Wherever a method is named below, the value is a machine-learned estimate of what it would give, not a calculation or measurement. Some random noise has been added.

Turning to the nearest-neighbour configuration of one Mn atom in an interstitial position and Te substituting for N in Si3N4 (P63/m), the ML-HSE06 neutral-pair binding energy amounts to about -0.1 eV.
Checked the ML-r2SCAN interfacial segregation energy (energy at the preferred interface site, taking the semiconductor interior as zero) for interstitial Nb at the plane of contact between ErBi and Si(111) (remark: an idealized interface) and got -1.72 eV.
With the ML-r2SCAN functional, the dopant segregation energy (best interface site relative to the semiconductor interior, negative if the interface is preferred) for interstitial Al placed at the PtIn2-on-Ge(001) interface (remark: an idealized interface) works out to -2.12 eV.
ML-HSE06 predicts the defect-defect binding energy for an interstitial Ag atom with an interstitial Pt atom as its nearest neighbour in Si (Fd-3m) (remark: all defects neutral) to be about 1.2 eV.
The pair binding strength (energy by which the neutral pair lies below its separate neutral constituents) that ML-HSE06 assigns to the nearest-neighbour pair of one F atom in place of a host Se atom and a single Cu atom replacing Mo in monolayer MoSe2 is about 2.18 eV.
If you need the total binding energy (neutral cluster relative to all its separate neutral parts, positive if bound) for the dopant-decorated vacancy InMg3V in Ge (Fd-3m), ML-HSE06 gives about 4.42 eV.
We consider substitutional Al on the Ge site paired with one Ga atom in place of a host Ge atom at nearest-neighbour distance in Ge (Fd-3m), for which the ML-HSE06 association energy (energy released on pairing, with all species neutral) is 0.3 eV.
[ML-HSE06] The pair binding energy for a complex of the Cr_Si substitutional defect and a single Cr atom replacing Si at nearest-neighbour separation in SiGe, ordered as zinc blende (the real alloy is random) (remark: all defects neutral) is about 0.4 eV.
Entry for the Ru(0001)/MgO(110) (rock salt structure) stack with Al at an areal density of 9.6 nm^-2 between the layers (remark: this method failed a lab check: a work of adhesion's change between two substrates): ML-r2SCAN+rVV10 relaxed work of separation (cost per unit area of detaching the film, with the impurity on the more favourable face) = 2.8 J/m2.
ML-r2SCAN predicts the dopant segregation energy for Be substituting for Si at the interface that Si(110) forms with CoSi (remark: an idealized interface) to be -1.93 eV.
Applied to Pt(111) on corundum-type Al2O3(11-20) with 5.6e14 Cr atoms per square centimetre trapped beneath the film (remark: this method failed a lab check: a work of adhesion's change between two substrates), ML-r2SCAN+rVV10 gives the relaxed work of separation (impurity left on the energetically preferred surface) as 1.4 J/m².
Here the association energy (energy released on pairing, with all species neutral) for the nearest-neighbour configuration of W on the Si sublattice and a vacant Si site in SiGe (F-43m) is given by ML-HSE06 as 2.0 eV.
Applied to a single Sc interstitial sitting between the Os film and the Si(110) surface (remark: an idealized interface), ML-r2SCAN gives the best-site segregation energy as -2.9 eV.
Q: What is the ML-r2SCAN+rVV10 relaxed work of separation (cost per unit area of detaching the film, with the impurity on the more favourable face) for the Au(111)/rock salt-type KCl(001) interface after the addition of B at a dose of 3.4e14 cm^-2 (remark: this method failed a lab check: a work of adhesion's change between two substrates)? A: about 0.54 J/m2.
ML-r2SCAN interfacial segregation energy for one vanadium atom in an interstitial position in the interfacial region of CoSi2 (fluorite type)/Ge(110) (remark: an idealized interface): about -3.6 eV.
Entry for an interface holding 8.0 atoms/nm² of O between NiAl(110) and N-ended TaN(10-12) (tungsten carbide structure) (remark: this method has passed no lab check, and failed one on pairs that react): ML-r2SCAN+rVV10 relaxed work of separation (cost per unit area of detaching the film, with the impurity on the more favourable face) = 1.34 J/m2.
Entry for one Au atom in an interstitial position paired with Nb at a site normally held by Zn at nearest-neighbour distance in ZnSe (F-43m): ML-HSE06 pair binding strength (energy by which the neutral pair lies below its separate neutral constituents) = 1.73 eV.
